Rough figures, taken from calculations and perturbed at random

anatase TiO2 (I41/amd), diffusion of interstitial B, triply positive by approximate HSE06 hybrid DFT → migration barrier for 3D percolation 0.77 eV
polar orthorhombic HfO2 (Pca21), diffusion of interstitial Br, singly positive by approximate HSE06 hybrid DFT → migration barrier height along [1 0 0] 1.18 eV
ZrN (Fm-3m), Sn migration by the vacancy mechanism, rock-salt, on Zr's site, paired with a vacancy of Zr by approximate r2SCAN meta-GGA → migration barrier for 3D percolation 3.72 eV